A machine-learned model estimated all of the following values to approximate the stated functional; they are not calculations or measurements. Some random noise has been added.

Modelling Ag(111) on Si2N2O(010) (sinoite structure) with 8.1 atoms/nm² of F trapped beneath the film (remark: this method failed its lab check) with ML-predicted r2SCAN+rVV10, one finds that the relaxed adhesion energy (work per area to split the interface, minimized over which surface keeps the impurity) is 1.81 J/m².
The short answer is that the ML-predicted r2SCAN relaxed film-substrate work of separation for the Ce(111)/TiSi2(111) (C54 structure) interface after the addition of 10.4 atoms/nm² of B (remark: not checked against measurements) is 2.54 J/m2.
ML-predicted r2SCAN+rVV10 predicts the relaxed work of separation (cost per unit area of detaching the film, with the impurity on the more favourable face) for the Au(001)/Li2SiO3(100) (lithium metasilicate structure) boundary decorated with H impurities at 7.0e14 cm⁻² (remark: this method failed a lab check: a work of adhesion's change between two substrates) to be 0.69 J/m2.
Based on ML-predicted r2SCAN+rVV10, the relaxed work of separation for a film of Ni(111) on rutile-type RuO2(110) with 11.5 H atoms per square nanometre at the interface (remark: this method has passed no lab check, and failed one on pairs that react) is estimated at 1.2 J/m2.
At the ML-predicted r2SCAN+rVV10 level, the work of separation (relaxed, with the impurity staying on whichever surface gives the lower energy) for a film of Sb(0001) on B-ended aluminium diboride-type ScB2(11-21) with 1.2e15 atoms/cm² of B at the interface (remark: this method has passed no lab check, and failed one on pairs that react) is 0.2 J/m².
